A fitted model's guesses

When amorphous gallium-indium-tellurium-sulfur (42 at.% Ga, 24 at.% In, 18 at.% Te and 16 at.% S) is calculated with ML-r2SCAN+rVV10 (remark: a learned potential made the glass), the density ρ is 5.4 g cm⁻³. We ran ML-r2SCAN+rVV10 on amorphous Si₃₄.₆Al₃.₄O₃₇.₂N₂₄.₈ (remark: a learned potential made the glass) and found that its density ρ is 2.7 g cm⁻³. When amorphous Si₃₅La₅.₂O₂₃.₃N₃₆.₄ is calculated with ML-r2SCAN+rVV10 (remark: a learned potential made the glass), the density ρ is 3.5 g cm⁻³. When amorphous Ti46Bi39Nb15 oxide is calculated with ML-r2SCAN+rVV10 (remark: a learned potential made the glass), the density ρ is 6.2 g cm⁻³.